crystal	symmetry	system	functional	remark	result
Sn₂RuSr	P2₁/m	-	ML-r2SCAN meta-GGA	-	bulk modulus B 68 GPa
Fr₄AsCl₃ (001)	P2₁/m	-	ML-r2SCAN+rVV10	-	surface energy γ 0.2 J/m^2
single-layer MoS₂–a-La₂Hf₂O₇ interface	-	-	ML-r2SCAN with hybrid band edges	a learned potential made the glass; this method failed a lab check	conduction band offset (barrier for electrons) 3.4 eV
Mg2NiO6	Pbcn	(110) surface	ML-r2SCAN meta-GGA	-	ionization energy 5.9 eV